Surrogate-model predictions

Task: estimate the ML-estimated HSE06 result for the Y-on-Ga substitution as a nearest neighbour of a single N interstitial in In0.5Ga0.5As, with In and Ga in alternate (001) planes (the real alloy is mostly random).
Answer: charge-neutral pair binding energy 0.32 eV

Task: estimate the surrogate HSE06 result for Ba occupying one Zr site paired with the Mn_i defect at nearest-neighbour distance in monoclinic ZrO2 in P21/c.
Answer: stabilization energy of the pair in Ba_Zr(0) + Mn_i(+4) → Ba_Zr–Mn_i(+4) 0.22 eV

Q: What does ML-predicted HSE06 give for a nearest-neighbor pair of Zr in place of one Sc atom and Li substituting for Sc in cubic Sc2O3 in Ia-3?
A: The pair binding energy (Li_Sc(-2) + Zr_Sc(-1) → Li_Sc–Zr_Sc(-3)) is -0.18 eV.

Q: What does estimated HSE06 give for a substitutional potassium impurity at the carbon site complexed with a substitutional vanadium impurity at the carbon site in 4H-CSi?
A: The pairing energy (K_C^2+ + vanadium_C^1+ ⇌ (K_C–vanadium_C)^3+, positive = bound) is 0.48 eV.

Q: What does estimated HSE06 give for a nearest-neighbor pair of a Li atom at an interstitial site and a V_O vacancy in cubic Y2O3?
A: The binding energy of the +3 complex is -0.47 eV.

Q: What does ML-predicted HSE give for a vanadium interstitial defect adjacent to a H interstitial defect in sinoite (Si2N2O)?
A: The binding energy (positive if they attract) (between neutral defects) is 3.14 eV.

Q: What does ML-HSE06 give for a complex of P replacing an O atom and Zr replacing a Hf atom in HfO2 in Pca21?
A: The binding energy at E_F = mid-gap is 0.05 eV.

Task: estimate the ML-estimated HSE06 result for the first-neighbour pair formed by the Y_Ga substitutional defect and Ag substituting for Ga in hexagonal GaN.
Answer: binding energy associated with Ag_Ga(-2) + Y_Ga(0) → Ag_Ga–Y_Ga(-2) 0.09 eV

Q: What does ML-predicted HSE06 give for a nearest-neighbor pair of Sr at an In site and Ga on the In site in zinc-blende InP?
A: The pair binding energy at total charge +1 is 0.22 eV.

Q: What does ML-HSE06 give for the Ga_Ca-Na_Ca pair in CaF2 in Fm-3m?
A: The binding energy evaluated at the conduction band's bottom is -0.47 eV.

Q: What does ML-HSE06 give for a complex of a single Cr interstitial and Ge occupying one Si site at nearest-neighbour separation in alpha-quartz SiO2 in P3221?
A: The neutral complex dissociation energy is 0.92 eV.

Task: estimate the surrogate HSE06 result for the nearest-neighbour configuration of Zr substituting for Al and interstitial Cr in θ-Al2O3.
Answer: pair binding energy for a Fermi level at the conduction band's bottom 1.09 eV

Task: estimate the surrogate HSE06 result for the 1NN complex of Na at an interstitial site with N at an interstitial site in germanium.
Answer: binding energy, neutral complex from neutral partners 1.15 eV

Task: estimate the surrogate HSE06 result for the Al_Si-Al_Si complex in beta-Si3N4.
Answer: binding energy evaluated at the valence band's top 0.33 eV

Q: What does surrogate HSE06 give for one Zn atom in place of a host Ti atom next to the C-on-Ti substitution in tetragonal SrTiO3?
A: The neutral binding energy is 0.5 eV.

Task: estimate the surrogate HSE06 result for the Te-on-Si substitution paired with interstitial Co at nearest-neighbour distance in silicon.
Answer: binding energy of the +1 complex 0.45 eV